Surrogate-model predictions for real and hypothetical materials

Q: What does ML-r2SCAN+rVV10 give for CsWO3 [Fd-3m]?
A: The ΔE$_{f}$ is -2.25 eV atom⁻¹.

Task: estimate the ML-r2SCAN+rVV10 result for melt-quenched amorphous La$_{2}$O$_{3}$-SiO$_{2}$-ZrO$_{2}$ (molar ratio 28.2:38.5:33.3) (remark: a learned potential made the glass).
Answer: energy of formation ΔE$_{f}$ -3.55 eV atom⁻¹

Q: What does ML-r²SCAN give for amorphous Nb54Ti27Si19 oxide (remark: a learned potential made the glass)?
A: The total dielectric constant (electronic + ionic) is 18.6.

Task: estimate the ML-r2SCAN+rVV10 with HSE06 band edges result for the HfO$_{2}$(110) [Fm-3m]/CuGaS$_{2}$(101) [I-42d] heterojunction.
Answer: valence band offset (HfO$_{2}$ relative to CuGaS$_{2}$) -2.55 eV

Task: estimate the ML-r2SCAN+rVV10 result for Cu$_{3}$Sm$_{3}$Sb$_{4}$ [R-3m, #166] (remark: 4f levels left out).
Answer: predicted VBM–CBM gap 0.00 eV

Task: estimate the ML-r2SCAN+rVV10 result for the V$_{2}$Se bilayer (remark: this method failed a lab check).
Answer: work of separation 0.489 J/m^2

Task: estimate the ML-r2SCAN+rVV10 result for Nb$_{4}$U$_{6}$Sb$_{2}$C$_{9}$ [I-43m, #217].
Answer: ΔE$_{f}$ -0.49 eV atom⁻¹

Q: What does ML-r2SCANh give for Cu$_{2}$Zn$_{2}$Y$_{3}$N$_{2}$F$_{13}$ [I-42m, #121]?
A: The static ε$_{r}$ is 9.1.

Task: estimate the ML-r2SCAN+rVV10 result for VRbCsSe$_{3}$ [C2/m, #12].
Answer: m$_{e}$* 3.9 m_0

Task: estimate the ML-HSE06 result for the (110) facet of ZnBeC$_{2}$N$_{4}$ [I2$_{1}$2$_{1}$2$_{1}$, #24] (from the bulk band edges).
Answer: E$_{vac}$ − E$_{VBM}$ 7.57 eV

Q: What does ML-r²SCAN give for Bi$_{5}$Ti$_{3}$NdO$_{15}$ [R3, #146]?
A: The hole effective mass is 4.7 m_0.

Task: estimate the ML-r²SCAN result for a neutral Mo vacancy in TiMoSi2 [P21] (Mo-rich).
Answer: defect formation enthalpy ΔH$_{f}$ 2.62 eV